Estimated by a model fitted to DFT

compound  space group  case  functional  remark  result
m-hafnium dioxide  -  Sc$_{Hf}$-N$_{i}$ pair  ML-predicted hybrid DFT (HSE06)  -  pair binding energy for (Sc$_{Hf}$-N$_{i}$)′′ formed from Sc$_{Hf}$′ + N$_{i}$′ (energy released on pairing) -0.09 eV
2H-tungsten diselenide  -  Be$_{W}$-Mg$_{W}$ pair  estimated hybrid DFT (HSE06)  -  pair binding energy for (Be$_{W}$-Mg$_{W}$)′′′ formed from Be$_{W}$′′ + Mg$_{W}$′ (energy released on pairing) 0.2 eV
CdTe  F-43m  N migration by the interstitial mechanism, zinc-blende, charge +1  ML-estimated DFT (r2SCAN)  -  migration barrier 0.88 eV
orthorhombic Si$_{2}$N$_{2}$O (disilicon dinitride oxide)  Cmc2$_{1}$, #36  Cl$_{N}$-Va$_{Si}$ pair  ML-hybrid DFT (HSE06)  shallow levels aren't counted  transition level ε(0/2-) measured down from the CBM 3.07 eV
corundum (aluminium oxide)  -  Br$_{O}$-Lu$_{Al}$ pair  estimated hybrid DFT (HSE06)  shallow levels aren't counted  transition level ε(2+/+) measured from the VBM 0.49 eV
wurtzite zinc(II) oxide  -  Hf$_{Zn}$-Na$_{Zn}$ pair  ML-estimated hybrid DFT (HSE06)  -  pair binding energy for (Hf$_{Zn}$-Na$_{Zn}$)$^{•}$ formed from Hf$_{Zn}^{••}$ + Na$_{Zn}$′ (energy released on pairing) 1.06 eV
hexagonal lanthanum(III) oxide  P-3m1, #164  vacancy-mediated selenium diffusion on the oxygen sublattice, +2 charge state  ML-estimated DFT (r2SCAN)  -  migration barrier 1.76 eV
monoclinic HfZrO$_{4}$ (HZO)  Pc, #7  S$_{O}$-Va$_{Zr}$ pair, ordered alloy  surrogate hybrid DFT (HSE06)  -  pair binding energy for (S$_{O}$-Va$_{Zr}$)′′′′ formed from S$_{O}^{×}$ + Va$_{Zr}$′′′′ (energy released on pairing) 1.48 eV
wurtzite aluminum nitride  -  Fe$_{Al}$-Sc$_{Al}$ pair  ML-estimated hybrid DFT (HSE06)  -  pair binding energy for neutral defects (energy released on pairing) 0.05 eV
C  Fd-3m  O on C's site next to interstitial C  ML-estimated hybrid DFT (HSE06)  -  pair binding energy for (O$_{C}$-C$_{i}$)$^{••}$ formed from O$_{C}^{•}$ + C$_{i}^{•}$ (energy released on pairing) 3.81 eV
wurtzite gallium(III) nitride  -  Ga$_{N}$-O$_{N}$ pair  ML-hybrid DFT (HSE06)  shallow levels aren't counted  transition level ε(+/0) measured from the VBM 2.06 eV
alpha-quartz silicon dioxide  P3$_{2}$21, #154  C$_{O}$-Li$_{Si}$ pair  ML-predicted hybrid DFT (HSE06)  -  pair binding energy for (C$_{O}$-Li$_{Si}$)′ formed from C$_{O}^{×}$ + Li$_{Si}$′ (energy released on pairing) 4.97 eV